La4YSc5 [P4/mmm] was studied in ML-DFT-r2SCAN, where its modulus of rigidity equals 23 GPa.
CsRhF6 [R-3] was studied in ML-DFT-r2SCAN, where its predicted band gap equals 0.4 eV.
Cu with S in solid solution (900 K) was studied in ML-DFT-r2SCAN, where its segregation free energy at grain boundaries (ΔF_seg) equals -0.9 eV.
Within ML-r2SCAN+rVV10, amorphous Hf69Sr21Fe10 oxide (remark: a learned potential made the glass) is found to have a volumetric mass density of 7.9 g/cm^3.
Within ML-DFT-r2SCAN, Mg4V4GeO16 [C2/m] (at a temperature of 300 K) is found to have a lattice thermal conductivity κ_pure of isotopically pure material of 5 W m⁻¹ K⁻¹.
N_S in HgMg2SeS2 [Cmc21] (Δμ at the growth limit of lowest defect ΔHf) was studied in ML-r2SCAN+rVV10 with HSE06 band edges (remark: further charges may be stable), where its defect formation energy with EF halfway between the VBM and CBM equals 3.4 eV.
CuZn(110) bonded to lanthanum scandate (010) (orthorhombic perovskite type) was studied in ML-r2SCAN+rVV10 with HSE06 band edges, where its electron Schottky barrier equals 3.0 eV.
amorphous HfAlTiOx (Hf:Al:Ti = 65:22:13) was studied in ML-r2SCAN+rVV10 (remark: a learned potential made the glass), where its energy of formation from the elements equals -3.6 eV atom⁻¹.